Surrogate-model predictions for real and hypothetical materials.

formula & space group & functional & shear modulus [GPa] \\
\hline
PtWSe₃ & P2₁ & ML-r2SCAN+rVV10 & 25.6 \\